Crystal, Symmetry, Functional, Predicted band-gap energy [eV]
WTa2Mg4O12, R-3, ML-HSE06, 4.63
Pb2H12Cl6N6Sn, C2/c, ML-HSE06, 4.15
BBr, P-3m1, ML-HSE06+D3, 3.44
TaBa3RbO6, R-3c, ML-HSE06, 4.85
Ge2Se5, C2, ML-HSE06+D3, 2.12
TiEuLi2O4, Pmn2_1, ML-HSE06, 1.82
Zn3Se2F2, P-4m2, ML-HSE06, 2.45
C7H6BrN5, P-1, ML-HSE06, 4.10